{"compound": "Y2MgSn5Ir4Au3", "space_group": "P-4m2, #115", "method": "ML-DFT (r2SCAN)", "estimated bandgap [eV]": 0.00}
{"compound": "Ba12Mg2Zn4PdAu3", "space_group": "P2/m", "method": "ML-DFT (r2SCAN)", "estimated bandgap [eV]": 0.00}